Approximate values: calculated results with some random noise added.

The approximate r²SCAN result for the change in the band offsets of GaAs relative to Ge of substitutional Si on the Ge site at the GaAs/Ge(001) interface (1.55 x 10^14 cm^-2) is about -0.03 eV.
Density functional theory with approximate r²SCAN puts the lowest obtained energy ΔE_min at 4.47 Å defect spacing and charge -3, measured from the closest-pair configuration for the Be–Li complex (Be_Ga–Li_Ga) in beta-Ga2O3 (No. 12) at -0.16 eV.
The short answer is that the approximate r²SCAN maximum E_saddle among steps that move the dopant for the Cu–vacancy pair moving on the Nb sublattice in bcc Nb is about 0.71 eV.
This section concerns the Sr–Sr complex (Sr_Hf–Sr_Hf) in ZrHfO4 (No. 7, alloy in an ordered configuration), whose metastable double acceptor level (−/2−) below Ec in approximate HSE is 3.84 eV.
In approximate HSE, the impurity transfer energy from bulk GaN to bulk In0.25Ga0.75N associated with beryllium substituted for gallium or indium at the interface between In0.25Ga0.75N and the GaN(0001) substrate (2.85 x 10^14 cm^-2) is -0.37 eV.
For WTe2 on HfS2 (remark: unreliable, as it has next to no gap; this method failed a lab check: barrier for holes), we find the approximate r²SCAN+rVV10 with HSE06 band edges barrier height for holes going from HfS2 to WTe2 to be about -1.88 eV.
Evaluating the barrier height for electrons going from MoSi2N4 to MoO3 for MoO3 on MoSi2N4 (remark: unreliable, as it has next to no gap) with approximate r²SCAN+rVV10 with HSE06 band edges gives -1.05 eV.
In this work, the binding energy Eb (> 0 is attractive) for neutral pair from neutral constituents for the F–F complex (F_N–F_N) in alpha-GaN at the approximate HSE level is about 1.1 eV.
The approximate r²SCAN value of the unrelaxed interfacial separation energy per unit area for PdZr on amorphous SiO2 (remark: a learned potential made the glass) is about 1.71 J/m^2.
For the work of interfacial separation for the R-3m GeSb2Te4(0001)/Pnma GeSe(001) interface, the approximate r²SCAN+rVV10 value is 0.02 J/m^2.
Density functional theory with approximate HSE puts the change in the band offsets of GaAs relative to Ge for substitutional Sn on the Ge site at the GaAs/Ge(110) interface (1.46 x 10^14 cm^-2) at about 0.01 eV.
